Estimated by a model fitted to DFT

At the ML-predicted r2SCAN+rVV10 level, a W(100) [Im-3m]/Nb(110) [Im-3m] junction shows a W_sep of 5.26 J/m2.

At the ML-predicted r2SCAN+rVV10 level, Al3Sc(111) on Ta-ended TaN(0001) (ε-TaN structure) (remark: this method has passed no lab check, and failed one on pairs that react) shows a W_sep of 4.44 J/m2.

At the ML-predicted r2SCAN+rVV10 level, the Au(111)–ZrSi(111) interface (remark: this method has passed no lab check, and failed one on pairs that react) shows a W_sep of 2.77 J/m2.

At the ML-predicted r2SCAN+rVV10 level, I4/mcm Mo5Si3(101) on C2/c Ta6S(001) shows a W_sep of 5.36 J/m2.

At the ML-predicted r2SCAN+rVV10 level, a TiAlN2(001) [P4/mmm] [rock salt (100)]/V2B3(111) [Cmcm] junction shows a W_sep of 3.22 J/m2.

At the ML-predicted r2SCAN+rVV10 level, the Rh(001)–brookite-type TiO2(110) interface (remark: this method failed a lab check: a work of adhesion's change between two substrates) shows a W_sep of 1.59 J/m2.

At the ML-predicted r2SCAN+rVV10 level, a TbMg(100) [Pm-3m]/TaP(001) [I4_1md] junction shows a W_sep of 3.61 J/m2.

At the ML-predicted r2SCAN+rVV10 level, I4/m Ti5Se4(100) on C2/m MgV2O6(001) (remark: this method failed a lab check: work of separation) shows a W_sep of 0.94 J/m2.

At the ML-predicted r2SCAN+rVV10 level, Pm-3m YbIn(100) on Cmc21 Ge2ON2(110) (remark: this method failed a lab check: work of separation) shows a W_sep of 2.91 J/m2.

According to ML-predicted r2SCAN+rVV10, Sr(001) on V-ended V2AlC(0001) (211 MAX structure) (remark: this method has passed no lab check, and failed one on pairs that react) has a W_sep of 1.79 J/m2.

At the ML-predicted r2SCAN+rVV10 level, a TaSb2(001) [C2/m]/MgTiO3(01-12) [R-3] junction (remark: this method failed a lab check: work of separation) shows a W_sep of 2.36 J/m2.

At the ML-predicted r2SCAN+rVV10 level, a NbTe2(20-1) [C2/m]/Co(100) [Fm-3m] junction shows a W_sep of 1.48 J/m2.

According to ML-predicted r2SCAN+rVV10, a PrPt2(100) [Fd-3m]/Si(100) [Fd-3m] junction (remark: this method failed a lab check: work of separation) has a W_sep of 3.5 J/m2.

At the ML-predicted r2SCAN+rVV10 level, a WC(10-10) [P-6m2]/LaGa2(10-11) [P6/mmm] junction shows a W_sep of 2.84 J/m2.

According to ML-predicted r2SCAN+rVV10, a CuInTe2(110) [I-42d]/KSmS2(10-14) [R-3m] junction has a W_sep of 0.43 J/m2.

At the ML-predicted r2SCAN+rVV10 level, a LaAsTe(101) [Pnma]/SrAs(10-10) [P-62m] junction shows a W_sep of 0.89 J/m2.